compound	symmetry	theory	reflectance (450 nm) [%]
Ca3Si5	P-4	ML-DFT (r2SCAN)	48
Mg4GeSiC2	P-6m2	ML-DFT (r2SCAN)	43
LiTi2O2N	P63/mmc	ML-DFT (r2SCAN)	26
TaNi6Al	P4/mmm	ML-DFT (r2SCAN)	58
Ca2Mn3Cu3B2P2	P-1	ML-DFT (r2SCAN)	43
Y5P10Os3Ru2	Pnma	ML-DFT (r2SCAN)	44
Hf6Al8InCo4	I4/m	ML-DFT (r2SCAN)	51
YLaCS	R3m	ML-DFT (r2SCAN)	27
Ba9Zn3Ga6Sn2As	I4mm	ML-DFT (r2SCAN)	47
MgIn8Ga6	R-3	ML-DFT (r2SCAN)	84
Hf2ZrAl2Bi5	R-3m	ML-r2SCAN+rVV10	54
Mo3B	Pmmn	ML-DFT (r2SCAN)	58
Ba6Mn2Ga7Sn3	C2/m	ML-DFT (r2SCAN)	48
Sc2Au3ZnSn4	P-4m2	ML-DFT (r2SCAN)	59
ScNiFePt	Pmmm	ML-DFT (r2SCAN)	58
SrBe2Al6Cu4	P63/m	ML-DFT (r2SCAN)	65
UCoNi4Pt4	P4/mmm	ML-DFT (r2SCAN)	60
Hf3CuAl2	P4/mmm	ML-DFT (r2SCAN)	49
La2NiTe	Cmcm	ML-r2SCAN+rVV10	36
NPtSi	Fdd2	ML-DFT (r2SCAN)	31
YScAuIn	F-43m	ML-DFT (r2SCAN)	45
La5ScSe4	C2/m	ML-r2SCAN+rVV10	26
Rh4Ir2Pd	R-3m	ML-DFT (r2SCAN)	77
VRh4Zn2	C2/m	ML-DFT (r2SCAN)	68